Estimated by a model fitted to DFT

I4/mmm ZrH2(101) on R3m CsGeI3(11-20)
functional: estimated r2SCAN+rVV10
remark: this method failed a lab check: work of separation
interfacial work of separation: 0.47 J/m^2

F-43m GaSb(110) on I-43m Li3NbO4(110)
functional: estimated r2SCAN+rVV10
interfacial work of separation: 0.47 J/m^2

TaP(001) on top of FeNi(001)
functional: estimated r2SCAN+rVV10
interfacial work of separation: 4.38 J/m^2

PdSb2(111) on top of NbSe2(0001)
functional: estimated r2SCAN+rVV10
interfacial work of separation: 1.21 J/m^2

TbHg(110) on top of Zr2Si(211)
functional: estimated r2SCAN+rVV10
interfacial work of separation: 2.52 J/m^2

R-3m RbLuSe2(10-14) on Pnma GdAlO3(001)
functional: estimated r2SCAN+rVV10
interfacial work of separation: 0.95 J/m^2

FePd(101) on top of HfB2(10-11)
functional: estimated r2SCAN+rVV10
interfacial work of separation: 4.09 J/m^2

Er2O2Se(0001) on top of CaCO3(0001)
functional: estimated r2SCAN+rVV10
interfacial work of separation: 0.79 J/m^2

Sn(100) on top of CuAu(110)
functional: estimated r2SCAN+rVV10
interfacial work of separation: 1.85 J/m^2

Fm-3m HfO2(111) on P-3m1 Pr2O2S(0001)
functional: estimated r2SCAN+rVV10
interfacial work of separation: 1.02 J/m^2

Mo3Ge(100) on top of AgAuF4(100)
functional: estimated r2SCAN+rVV10
remark: this method failed a lab check: work of separation
interfacial work of separation: 4.25 J/m^2

ScSb(100) on top of Ca2Si(011)
functional: estimated r2SCAN+rVV10
remark: this method failed a lab check: work of separation
interfacial work of separation: 0.93 J/m^2